| compound | theory | remark | density ρ [g cm⁻³] |
|---|---|---|---|
| amorphous B₂O₃-SiO₂-MgO (molar ratio 26.6:45.6:27.8) | ML-r2SCAN+rVV10 | a learned potential made the glass | 2.3 |
| amorphous Hf60Ta24Ge16 oxide | ML-r2SCAN+rVV10 | a learned potential made the glass | 8.2 |
| amorphous Sn₄₅Se₂₉Te₂₆ | ML-r2SCAN+rVV10 | a learned potential made the glass | 5.6 |
| amorphous In68Ni32 oxide | ML-r2SCAN+rVV10 | a learned potential made the glass | 6.7 |
| amorphous As55Ge16Te29 | ML-r2SCAN+rVV10 | a learned potential made the glass | 5.1 |
| amorphous Mg47Hf30Al23 oxide | ML-r2SCAN+rVV10 | a learned potential made the glass | 5.6 |
| amorphous MgO-La₂O₃ (molar ratio 71.8:28.2) | ML-r2SCAN+rVV10 | a learned potential made the glass | 4.9 |
| amorphous Ni82Cr18 oxide | ML-r2SCAN+rVV10 | a learned potential made the glass | 5.4 |
| amorphous Ta57Si31Hf12 oxide | ML-r2SCAN+rVV10 | a learned potential made the glass | 6.0 |
| amorphous Ta69Mg24Hf7 oxide | ML-r2SCAN+rVV10 | a learned potential made the glass | 7.3 |
| amorphous Si63Na16K15Li6 oxide | ML-r2SCAN+rVV10 | a learned potential made the glass | 2.3 |
| amorphous B91Hf9 oxide | ML-r2SCAN+rVV10 | a learned potential made the glass | 2.6 |
| amorphous Se₅₅Ge₂₀Sn₁₄Te₁₁ | ML-r2SCAN+rVV10 | a learned potential made the glass | 4.8 |
| amorphous La66Y27Fe7 oxide | ML-r2SCAN+rVV10 | a learned potential made the glass | 5.9 |
| amorphous Ge30Te66Se4 | ML-r2SCAN+rVV10 | a learned potential made the glass | 5.3 |
| amorphous HfO₂-La₂O₃-ZrO₂ (molar ratio 73.3:11.1:15.6) | ML-r2SCAN+rVV10 | a learned potential made the glass | 8.2 |